# Learned estimates of DFT results for materials that may not exist (not simulated directly)

We ran ML-r2SCAN+rVV10 with HSE06 band edges on a LaGa$_2$(10$\bar{1}$2) contact on YScO$_3$(100) (remark: this method failed a lab check) and found that its electron barrier height is 2.05 eV.

We ran ML-r2SCAN+rVV10 with HSE06 band edges on Fm-3m GeTe(111) on Pnma SrCO3(101) and found that its valence-band edge of GeTe above that of SrCO$_3$ is 3.35 eV.

We ran ML-DFT-r2SCAN on the (001) surface of BaNi2Ge2 (space group I4/mmm) and found that its meta-GGA (r2SCAN) adsorption energy for *H is 0.00 eV.

We ran ML-r2SCAN with HSE06 band edges on Pd2As on Si(111), with segregated Se (remark: this method failed a lab check) and found that its electron barrier height is 0.41 eV.

We ran ML-DFT-r2SCAN on a film of HfZr on amorphous HfSiO$_4$ (remark: a learned potential made the glass; this method failed a lab check) and found that its effective gate work function φ$_m$,eff is 3.93 eV.

When TiN(001) on BaO-ended BaSnO3(001) (cubic perovskite structure) is calculated with ML-r2SCAN+rVV10 with HSE06 band edges, the electron barrier height is -0.74 eV.

When amorphous Ga81Ti8Nb7Zn4 oxide is calculated with ML-r2SCAN+rVV10 (remark: a learned potential made the glass), the E$_{form}$ is -2.18 eV per atom.

We ran ML-DFT-r2SCAN on amorphous Si71Sr29 oxide (remark: a learned potential made the glass) and found that its estimated E$_g$ including tail states is 4.31 eV.